Estimated by a model fitted to DFT

* P6422 TaSi2(10-11) on P63/mmc Hf(10-10): estimated r²SCAN+rVV10 work of separation 4.22 J/m²